Estimates, from a fitted model

Each compound, then its ML-estimated band gap [electron-volts]
Rb2SnCl5.88I0.12 4.06
CaAs0.25P0.75 0.98
In0.1Ga0.9P 2.24
KEr(TeSb3)2 0.45
Cs2Ti0.72Sn0.28Br6 1.77
SnH5CI2.47Cl0.53N2 1.81
YBrO 5.78
NiO0.86F0.14 3.78
HfS1.8Te0.2 (P-3m1) 1.20
NaMnI3 3.56
Ba0.6Sr2.4Bi1.06N0.97O0.05 0.88
ZrTe0.05Se1.95 1.02
Li8Tl4NiS7 1.66
KFeMo2O8 2.23
PrZn0.85Fe0.15AsO 1.11
CsCdP0.75As0.25 0.92
Rb2MgI3 3.26
K6Mn2Ge8O23 2.69
Cs3Pr2Br9 4.95
Cd4P3 0.65
CeTl2Sb2S7 1.54
Rb6Cu12Pb4Se13 1.17
H2Se3Br2N5 2.16
monoclinic NSe0.8S0.2I (No. 14) 2.08
SnS0.25O0.75 1.04
CsAl5Hg4S12 2.85
Nb2Cu3Se8 1.45
Cs2Ga2SnS6 2.89
TaKSe2O7 4.52
MgP2Ge 2.08
DyIn4SbO10 3.65
BaLa2O3.6S0.4 4.11